Rough figures, taken from calculations and perturbed at random.

Going by approximate DFT (r2SCAN), the (-/0) thermodynamic transition level above the valence band edge for B(Ge) in α-quartz germanium(IV) oxide (#152) should be about 1.1 eV.
In the case of the La(Hf)–F(O) center in monoclinic hafnium(IV) oxide, the binding energy Eb for F(O)⁺ + La(Hf)⁰ -> (F(O)-La(Hf))⁺ (energy cost of separating the pair) from approximate PBE0 is about 0.42 eV.
The approximate hybrid DFT (HSE06) prediction for the binding energy Eb for neutral defects (energy cost of separating the pair) of Ga on As's site next to N on As's site in zinc-blende GaAs (F-43m) is 0.39 eV.
Estimated metastable (-/0) thermodynamic transition level above the valence band edge for the H(i)–Mg(B) center in h-boron nitride (#194) (approximate hybrid DFT (HSE06)): about 4.71 eV.
Estimated energy on the substitutional site in the interior of Si relative to the main interface site for Bi_Ge or Bi_Si at the interface between Si and the Si0.75Ge0.25(001) substrate (1.66×10¹⁴/cm²) (remark: the alloy is an ordered stand-in) (approximate DFT (r2SCAN)): about 0.0 eV.
Method: approximate DFT (r2SCAN); property: vacancy formation energy (VFE); structure: diffusion of the Au(Nb)-V(Nb) complex in bcc columbium; value: 2.4 eV.
With approximate hybrid DFT (HSE06), the barrier to long-range migration in three dimensions for La(i) migration in rutile tin(IV) oxide (3+ charge state) (remark: The lowest form's or the saddle's largest moves, in the smaller cell and then in HSE06, add up to over 0.8 Å, so HSE06's value is less sure) is about 2.2 eV.
For Al migration by the interstitial mechanism in SnO2 (P42/mnm, rutile, charge +3), the approximate hybrid DFT (HSE06) ΔEm ([0 0 1] direction) is about 0.16 eV.
